# Properties predicted by machine learning for possibly hypothetical materials

formula, symmetry, theory, result
Ti₇Zn₁₆CoCu₃Pt₂₁, #123, ML-r²SCAN, Fermi-level density of states g(E_F) in the presence of SOC 0.346 per eV per atom
Rb₂TiO₃, #2, ML-r²SCAN, energy of cohesion 5.03 eV/atom